Machine-learning estimates, not calculations

When vacancy-mediated As_O (V_O partner) with charge +1 in HfSiO4 (zircon-type) is calculated with ML-estimated HSE06, the migration barrier is 2.71 eV.
When the Ta interstitial [+3] in θ-Al2O3 is calculated with estimated r2SCAN, the migration barrier is 1.76 eV.
We ran ML-HSE06 on O on N moving with a neighbouring V_N in the 0 charge state in β-Si3N4 and found that its kinetic barrier to long-range diffusion is 5.25 eV.
When vacancy-mediated O_Te (V_Te partner) [0] in CdTe [F-43m] (zinc-blende) is calculated with ML-estimated HSE06, the migration barrier is 1.76 eV.